Estimates for ideal, clean interfaces

{"compound": "Fm-3m YB12(110) on P63/mmc V2AlC(0001)", "method": "ML-r²SCAN+rVV10", "W_sep [J/m2]": 5.24}
{"compound": "tetragonal MnPd(110)/orthorhombic Y4C5(100) interface", "method": "ML-r²SCAN+rVV10", "W_sep [J/m2]": 1.85}
{"compound": "cubic MgPd(100)/cubic TbHg(110) interface", "method": "ML-r²SCAN+rVV10", "W_sep [J/m2]": 2.76}
{"compound": "tetragonal PdHg(110)/monoclinic yttrium disilicate (010) interface", "method": "ML-r²SCAN+rVV10", "remark": "this method failed a lab check: work of separation", "W_sep [J/m2]": 0.74}
{"compound": "fcc platinum(110)/cubic barium magnesium tungstate (100) interface", "method": "ML-r²SCAN+rVV10", "remark": "this method failed a lab check: work of separation", "W_sep [J/m2]": 1.83}
{"compound": "Fd-3m Ti2C(100) on P4/nmm BaHBr(001)", "method": "ML-r²SCAN+rVV10", "remark": "this method failed a lab check: work of separation", "W_sep [J/m2]": 0.53}
{"compound": "cubic gallium antimonide (110)/rhombohedral NaScO2(10-14) interface", "method": "ML-r²SCAN+rVV10", "W_sep [J/m2]": 0.29}
{"compound": "fcc gold(111)/silica(001) [P41212] interface", "method": "ML-r²SCAN+rVV10", "remark": "this method failed a lab check: work of separation", "W_sep [J/m2]": 0.99}
{"compound": "cubic hafnium nitride (100)/trigonal Ni2In3(0001) interface", "method": "ML-r²SCAN+rVV10", "W_sep [J/m2]": 1.76}
{"compound": "WC-type molybdenum phosphide (10-10)/trigonal MgO2H2(0001) interface", "method": "ML-r²SCAN+rVV10", "remark": "this method failed a lab check: work of separation", "W_sep [J/m2]": 0.43}
{"compound": "Al3Sc(111) on S-ended Ti2SC(0001) (211 MAX structure)", "method": "ML-r²SCAN+rVV10", "remark": "this method has passed no lab check, and failed one on pairs that react", "W_sep [J/m2]": 1.94}
{"compound": "orthorhombic calcium zirconate (010)/cubic sodium chloride (100) interface", "method": "ML-r²SCAN+rVV10", "W_sep [J/m2]": 1.12}